Estimates for ideal, clean interfaces

{"compound": "antiperovskite Ti3InN(100) deposited on tetragonal BaNb4O6(001)", "method": "ML-r2SCAN+rVV10", "work of separation per unit area [J m-2]": 3.6}
{"compound": "hexagonal Ru(10-11) deposited on orthorhombic Si2N2O(100)", "method": "ML-r2SCAN+rVV10", "remark": "this method failed a lab check: work of separation", "work of separation per unit area [J m-2]": 2.8}
{"compound": "Pm-3m ZrRu(100) on P-3m1 Ta2C(10-10)", "method": "ML-r2SCAN+rVV10", "work of separation per unit area [J m-2]": 6.1}
{"compound": "P4/mmm TiAl(001) on Fm-3m Cu(111)", "method": "ML-r2SCAN+rVV10", "work of separation per unit area [J m-2]": 4}
{"compound": "tetragonal CuAu(001) deposited on cubic Cu3Au(110)", "method": "ML-r2SCAN+rVV10", "work of separation per unit area [J m-2]": 3.4}
{"compound": "rock-salt TbTe(100) deposited on tetragonal TaMoN(001)", "method": "ML-r2SCAN+rVV10", "work of separation per unit area [J m-2]": 1.1}
{"compound": "rhombohedral SrSn2As2(0001) deposited on cubic CeO2(111)", "method": "ML-r2SCAN+rVV10", "remark": "this method failed a lab check: work of separation", "work of separation per unit area [J m-2]": 0.5}
{"compound": "film of Ir(111) on B-terminated aluminium diboride-structured YB2(0001)", "method": "ML-r2SCAN+rVV10", "remark": "this method has passed no lab check, and failed one on pairs that react", "interface separation energy [J m-2]": 5.5}
{"compound": "cubic CuCl(110) deposited on chalcopyrite CaGeN2(110)", "method": "ML-r2SCAN+rVV10", "work of separation per unit area [J m-2]": 0.9}
{"compound": "fcc Cu(111) deposited on rhombohedral KBrO3(11-20)", "method": "ML-r2SCAN+rVV10", "remark": "this method failed a lab check: work of separation", "work of separation per unit area [J m-2]": 0.7}
{"compound": "bcc Mo(100) deposited on cubic ThN(100)", "method": "ML-r2SCAN+rVV10", "work of separation per unit area [J m-2]": 3.1}
{"compound": "film of Sb(0001) on lithium metasilicate-structured Li2SiO3(100)", "method": "ML-r2SCAN+rVV10", "remark": "this method failed a lab check: a work of adhesion's change between two substrates", "interface separation energy [J m-2]": 0.2}
{"compound": "rhombohedral CuGaO2(01-12) deposited on cubic AgBr(111)", "method": "ML-r2SCAN+rVV10", "work of separation per unit area [J m-2]": 0.5}
{"compound": "hexagonal Re(10-10) deposited on α2-Ti3Al(10-10)", "method": "ML-r2SCAN+rVV10", "work of separation per unit area [J m-2]": 6}
{"compound": "P-3m1 CaMg2Sb2(10-11) on P3121 Te(10-10)", "method": "ML-r2SCAN+rVV10", "work of separation per unit area [J m-2]": 0.4}
{"compound": "hexagonal Tm(0001) deposited on rhombohedral MgB9N(0001)", "method": "ML-r2SCAN+rVV10", "remark": "this method failed a lab check: work of separation", "work of separation per unit area [J m-2]": 3}